# Surrogate-model predictions for known or invented materials

[ML-r²SCAN with hybrid band edges] a-AlBO3/SiGe3 (remark: a learned potential made the glass; this method failed a lab check): electron tunneling barrier = 3.42 eV
[ML-r2SCAN] MnAl4 in I4/mmm, (110) surface plane: work function = 4.26 eV
[ML-HSE06] SrNi2(PO4)2 in R-3, (01-15) surface plane, from the bulk band edges: VBM depth below vacuum = 8.59 eV
[ML-r²SCAN with hybrid band edges] a-Ge0.7Ti0.3O2/GaN (remark: a learned potential made the glass; this method failed a lab check): electron tunneling barrier = 1.35 eV
[ML-r²SCAN with HSE06's shift] a-S11Sb43Se46 (remark: a learned potential made the glass; this method failed a lab check): estimated optical band gap (Tauc) = 1.33 eV
[ML-r2SCAN] fcc Rh, dilute-limit W incorporation: heat of solution ΔH_sol from the pure element = -1.14 eV
[ML-r2SCAN] Yb3Ge5 on AlAs(001): interfacial energy = 0.24 J/m^2
[ML-r²SCAN+rVV10 with HSE06 band edges] Rb2S2 in P-62m, point defect As(S) (remark: further charges may be stable): acceptor ionization energy (0/-) = 2.08 eV
[ML-r²SCAN+rVV10] Y14Si3Ru2I33F12 in Amm2: bulk modulus B = 19.9 GPa
[ML-r²SCAN+rVV10] Be3HgTe4 in P-43m: electron effective mass m* = 0.36 m₀
[ML-r2SCAN] bcc W, dilute-limit P incorporation: heat of solution ΔH_sol from the pure element = 1.39 eV
[ML-r2SCAN] La4TiMnC8 in Ibam: bulk modulus B = 118 GPa
[an ML model of a dielectric-dependent hybrid with spin–orbit coupling] interface of La0.5Y0.5Sc0.75Lu0.25O3 with Pb0.5Sr0.5ZrO3, strained to BiLuO3 (001) (remark: this method failed a lab check): valence band lineup (La0.5Y0.5Sc0.75Lu0.25O3 measured from Sr0.5Pb0.5ZrO3) = -0.54 eV
[ML-r2SCAN] LiBaP3O9 in P-1: shear modulus of elasticity = 26.0 GPa
[ML-r2SCAN] RhSnAs in P2_1/m: plasma frequency = 4.18 eV
[ML-r2SCAN] NaPaP2S6 in P2_1, (001) surface plane, from the bulk band edges: VBM depth below vacuum = 5.94 eV
[ML-r2SCAN] a-TiBOxNy (Ti:B = 94:6, O:N = 90:10) (remark: a learned potential made the glass): ε(0) = 30.9
[ML-r²SCANh] InAl2As3 in Cc (remark: without LO-TO splitting): highest optical phonon frequency at Γ = 369 cm^-1
[ML-r²SCAN+U+rVV10] Na6MgMn3Sn2Br18 in P-62m: valence-band hole effective mass = 2.99 m₀
[ML-r²SCAN+rVV10] CaY6S8 in Fm-3m: shear modulus of elasticity = 55 GPa
[ML-r²SCAN+rVV10 with HSE06 band edges] cubic CdSe(110) deposited on BaSrTi2O6(110) [perovskite (100)]: valence band lineup (CdSe measured from BaSrTi2O6) = 1.93 eV
[an ML model of the study of adsorption in HSE06+D4 (starting from r²SCAN+rVV10's structures)] Ti2AlSi3 in Amm2, (111) surface plane: HSE06-D4 Ead of O = -1.66 eV
[an ML model of a learned potential] a-As28Ge8S11Sb20Te33: mass per unit volume = 5.21 g cm⁻³
[ML-r²SCAN+rVV10] ErPO4 in I4_1/amd (remark: 4f levels left out): estimated bandgap = 6.91 eV
[ML-r²SCAN+U] KUV3PO11 in P4/n, neutral P vacancy, P-rich: ΔEf = 7.91 eV
[ML-HSE06 with spin–orbit coupling] interface of Mg0.375Hg0.625Se with Ga0.5625Al0.4375Sb, strained to InP (001) (remark: this method failed a lab check): valence band lineup (Hg0.625Mg0.375Se measured from Al0.4375Ga0.5625Sb) = -1.21 eV
[ML-HSE06] CsBa2Sr2Ca2H5S4 in P-1: estimated bandgap = 3.53 eV
[ML-r2SCAN] Nb2TiSi2 in P4/mbm: plasma frequency = 2.54 eV
[ML-r²SCAN+rVV10 with HSE06 band edges] Mg2Si(110) deposited on Ba2ZrS4(101), coincidence cell 3: valence band lineup (Mg2Si measured from Ba2ZrS4) = 1.78 eV
[ML-r2SCAN] Pr2FeRuSi2 in P-4m2: shear modulus of elasticity = 44.1 GPa
[ML-r2SCAN] Ta2Pt9Zn in P4/mmm: estimated bandgap = 0.00 eV
[ML-r²SCAN+rVV10 on a learned potential's paths] ScSiO2N in Pna2_1, vacancy-mediated nitrogen self-diffusion, ion charge: 2, path: the easiest: activation barrier for hopping = 1.86 eV